Values estimated by a neural network (not calculations)

Cu3Mg on amorphous Al2O3 by ML-DFT-r2SCAN (remark: a learned potential made the glass; this method failed a lab check) => effective gate work function φm,eff 3.66 eV
amorphous S₀.₇₉Zn₀.₂₁ by ML-r2SCAN+rVV10 (remark: a learned potential made the glass) => Young's modulus (Y) 18.7 GPa
Li₃Mg₂BiO₆ in Fddd by ML-DFT-r2SCAN => electronic contribution to the dielectric constant 3.66
AlP (110) covered by CoSi by ML-DFT-r2SCAN => specific interface energy γi 1.93 J/m^2
HfCrB₂ in Amm2 by ML-DFT-r2SCAN => free-carrier plasma frequency 1.72 eV
SrGeO₃/NaSbO₃ (substrate: PbTiO₃(001)) by an ML model of a dielectric-dependent hybrid + spin-orbit coupling (remark: this method failed a lab check) => conduction band offset ΔEc (positive if lower in the first layer) 0.12 eV
Co₅Ni₂Rh in Pmmn by ML-DFT-r2SCAN => bulk elastic modulus 219 GPa
DyAuS2 in R-3m by ML-DFT-HSE06 (remark: 4f levels left out) => estimated E_gap 2.88 eV
Ra₂IrTaO₆ in Fm-3m by ML-DFT-r2SCAN (remark: without LO-TO splitting) => top zone-centre optical mode 776 cm^-1
trigonal Ag₂F (01-11)/tetragonal InGaSb₂ (100) [zincblende (110)] Schottky contact by ML-r2SCAN+rVV10 with HSE06 band edges (remark: this method failed a lab check) => Schottky barrier height for electrons 0.07 eV
amorphous Si69N18Al13 oxide by ML-DFT-r2SCAN (remark: a learned potential made the glass) => static k value 4.48
Ba₃Fe₂O₅Br₂(3 1 2) slab in I2₁3 by ML-r2SCAN+U => γ_surf 0.63 J/m^2
CeTaO₄ in P2₁/c, oxygen vacancy by an ML model of the study of a defect (r2SCAN+rVV10, against HSE06's band edges) (remark: further charges may be stable) => defect formation energy at mid-gap under the most favorable growth conditions 1.14 eV
amorphous silicon strontium oxynitride (Si₀.₇₁Sr₀.₂₉O₁.₅₁₃N₀.₁₃₂) by an ML model of a learned potential => density (d) 3.03 g/cm^3
Ta₂Se–HfSe₂ monolayer interface by ML-r2SCAN+rVV10 with HSE06 band edges (remark: this method failed a lab check) => Schottky barrier height for electrons 0.18 eV
Fr₃Sc₂PuS₆ in C2/m by ML-DFT-HSE06 => estimated E_gap 2.40 eV
Sr₂NAt in R-3m by ML-r2SCAN+rVV10 => electron effective mass m* 0.43 mₑ
trigonal Sb₂Te (0001)/rhombohedral KLaO₂ (0001) Schottky contact by ML-r2SCAN+rVV10 with HSE06 band edges (remark: this method failed a lab check) => Schottky barrier height for electrons 4.40 eV
cubic Li₂Se (111) grown on cubic InAs (111)A, coincidence cell 3 by ML-r2SCAN+rVV10 with HSE06 band edges => valence band offset ΔEv (positive if lower in the substrate) -1.63 eV
a-ZrO₂/crystalline Ti₃Ir interface, with 4.5 O/nm² at the interface by ML-DFT-r2SCAN (remark: a learned potential made the glass; this method failed a lab check) => effective gate work function φm,eff 3.65 eV
NH₄V(HPO₃)₂ in Cmc2₁ by ML-r2SCAN+U => elastic shear modulus 28.2 GPa
KMg₂YTe₄ in I-42m by ML-r2SCAN+rVV10 => ΔEf -1.22 eV per atom
ScAl₃C₃ in P6₃/mmc, germanium on the aluminum site, under the most favorable growth conditions for the defect by ML-r2SCAN with HSE06 band edges (remark: further charges may be stable) => formation energy with the Fermi level at midgap 0.48 eV
Mg7Si3Se7S18 in C2/c by ML-G0W0 with spin-orbit coupling => estimated E_gap 3.12 eV